Calculated results with some random noise added

approximate HSE06 gives the Ga monovacancy paired with a single Mg atom replacing Ga at nearest-neighbour distance in wurtzite GaN (remark: Mg_Ga–v_Ga(+2) can rearrange into a lower defect; the host may rearrange around Mg_Ga–v_Ga(+2); the host may rearrange around Mg_Ga–v_Ga(+1); Mg_Ga–v_Ga can rearrange into a lower defect) a thermodynamic +2/+1 level above the valence band of 0.69 eV. approximate HSE06 gives the Ti_Hf-V_Hf complex in monoclinic HfO2 (P21/c) (remark: Ti_Hf–v_Hf(-4) may not be converged; Ti_Hf–v_Hf can rearrange into a lower defect; v_Hf(-4) may not be converged) a binding energy (positive if they attract) (Fermi level at mid-gap) of 0.86 eV. approximate HSE06 predicts that Al on the Si sublattice directly beside one C atom in place of a host Si atom in β-Si3N4 has a ε(-2/-3) referenced to the valence band edge of 4.26 eV. approximate r2SCAN gives N substituting O and migrating via a O vacancy in charge state -1 in α-quartz SiO2 (remark: At the highest saddle the closed shell isn't the lowest electronic state) a diffusion barrier (along [0 0 1]) of 4.89 eV. approximate r2SCAN predicts that vacancy-assisted Zn on Ta sites (with V_Ta) in TaN (P-6m2) (WC-type) has an activation energy for migration (within the (0 0 1) plane) of 2.87 eV. approximate HSE06 gives C on Si's site next to interstitial C in silicon (remark: at or just beyond a band edge in HSE06) a transition level above valence band (+1/0) of 0.29 eV. approximate HSE06 gives a single Sn atom replacing Ge and the As_Ge substitutional defect on neighbouring sites in germanium a binding energy at E_F = the conduction band's bottom of 0.25 eV. approximate HSE06 predicts that a Mg_In substitution next to a vacant indium site in bixbyite In2O3 (Ia-3) (remark: the host may rearrange around Mg_In–v_In(+1); the host may rearrange around v_In(+1)) has an energy lowering upon pairing, Mg_In(0) + v_In(+1) → Mg_In–v_In(+1) of 0.96 eV. approximate HSE06 predicts that Al on Sc's site next to a vacancy of O in bixbyite Sc2O3 has a (0/-1) level measured from the valence band maximum of 5.84 eV. approximate HSE06 predicts that the V_Te-V_Zn complex in zinc-blende ZnTe has a charge transition level (0/-2) below the conduction band minimum of 0.59 eV. approximate HSE06 gives the Al_Ga-V_Ga pair in crystalline InGaZnO4, with Ga and Zn ordered in rows (remark: the host may rearrange around Al_Ga–v_Ga(0); Al_Ga–v_Ga can rearrange into a lower defect; the host may rearrange around v_Ga(0); v_Ga can rearrange into a lower defect) a binding energy of the neutral pair of -0.2 eV. approximate HSE06 gives the Ga vacancy next to F substituting for O in β-Ga2O3 (C2/m) (remark: v_Ga can rearrange into a lower defect) a binding energy (positive if they attract) (F_O(+1) + v_Ga(0) → F_O–v_Ga(+1)) of 0.2 eV. approximate HSE06 gives Cl at a C site paired with an O interstitial in 4H-SiC an association energy for Cl_C(+1) + O_i(-2) → Cl_C–O_i(-1) of 3.03 eV. approximate HSE06 gives P in interstitial configuration [+5] in rhombohedral LiTaO3 (remark: In r2SCAN a form with the displaced host atom further from the guest, or the host further rearranged, lies up to 1.1 eV below the lowest compact form; The lowest form's or the saddle's largest moves, in the smaller cell and then in HSE06, add up to over 0.8 Å, so HSE06's value is less sure) an activation energy for migration (in all three dimensions) of 3.01 eV. approximate HSE06 gives Ge on La's site next to N on O's site in hexagonal La2O3 (remark: Ge_La–N_O(+6) may not be converged; Ge_La–N_O(+5) may not be converged) a transition level for +6/+5 relative to the VBM of 1.85 eV. approximate HSE06 gives O replacing an As atom paired with a Ga vacancy in zinc-blende GaAs (F-43m) (remark: v_Ga can rearrange into a lower defect) an energy released by the reaction O_As(+1) + v_Ga(-3) → O_As–v_Ga(-2) of 1.64 eV. approximate HSE06 gives a nearest-neighbor pair of the Mg vacancy and Na in place of one Mg atom in MgO (Fm-3m) a binding energy in the neutral charge state of 0.96 eV. approximate HSE06 gives a complex of a Mg atom occupying a Hf site and a H atom at an interstitial site in Hf0.5Zr0.5O2 in hafnia's polar orthorhombic form, with Hf and Zr in alternate (001) planes a binding energy for E_F pinned at mid-gap of 1.02 eV. approximate r2SCAN predicts that Ge on Ti moving with a neighbouring V_Ti [-4] in TiO2 (P42/mnm) (rutile) has an energy barrier for diffusion (excluding formation) (along [0 0 1]) of 1.74 eV. approximate r2SCAN predicts that substitutional As on the Si sublattice diffusing with a Si vacancy in fluorite-type NiSi2 has an activation energy for migration (in all three dimensions) of 1.79 eV. approximate HSE06 predicts that O substituting for N immediately neighbouring substitutional Be on the B site in bulk hexagonal BN has a binding energy (positive if they attract) (Fermi level at the conduction band's bottom) of 1.9 eV. approximate HSE06 gives the Ga-on-Ge substitution in the first coordination shell of Sb substituting for Ge in rutile GeO2 (P42/mnm) a complex binding energy, Ga_Ge(-1) + Sb_Ge(+1) → Ga_Ge–Sb_Ge(0) of 0.2 eV. approximate HSE06 predicts that the K-on-Sn substitution and the In-on-Sn substitution side by side in litharge-type SnO has a Fermi-level-dependent binding energy at the valence band's top of 0.14 eV. approximate HSE06 gives N on S's site next to Se on S's site in 2H-MoS2 (P63/mmc) (remark: N_S–Se_S(-1) has its parts in two layers) a 0/-1 level, VBM-referenced of 0.15 eV. approximate HSE06 gives the +2 state of diffusing Ca interstitials in wurtzite BeO (remark: r2SCAN's barrier changed by +0.30 eV from the smaller supercell to the larger, so it may not be converged in the cell's size) a migration enthalpy (within the (0 0 1) plane) of 1.97 eV. approximate HSE06 gives the V_C-H_i complex in C (Fd-3m) an association energy for v_C(-1) + H_i(0) → v_C–H_i(-1) of 5.54 eV. approximate r2SCAN gives Al substituting Pt and migrating via a Pt vacancy in Pt (Fm-3m) (fcc) a kinetic barrier to long-range diffusion (in all three dimensions) of 1.41 eV. approximate HSE06 gives the first-neighbour pair formed by interstitial H and the Ca-on-Al substitution in α-Al2O3 a +2/+1 thermodynamic level (from VBM) of -0.67 eV. approximate HSE06 predicts that Al occupying one Si site paired with Al at a site normally held by Si at nearest-neighbour distance in sinoite (Si2N2O) has a charge-conserving binding energy for Al_Si(-1) + Al_Si(-1) → Al_Si–Al_Si(-2) of -0.91 eV. approximate HSE06 gives a complex of a single Hf atom replacing Al and Si on the Al sublattice at nearest-neighbour separation in 2H-AlN a transition level above valence band (0/-1) of 4.58 eV. approximate HSE06 gives one Al atom in place of a host Zr atom as a nearest neighbour of the F-on-O substitution in monoclinic ZrO2 a neutral binding energy of 4.5 eV. approximate r2SCAN gives the -3 state of Zn-site Na with an adjacent Zn vacancy in ZnSe (F-43m) (zinc-blende) (remark: The guest and the vacancy have formal charges of one sign, so they may repel, and be kept together only by the definition; In r2SCAN a form with the empty site further from the guest, or the host further rearranged, lies up to 0.2 eV below the lowest compact form; The r2SCAN search in 128 sites also met a path whose top is at only about 1.0 eV) a hopping barrier for long-range diffusion (in all three dimensions) of 1.01 eV.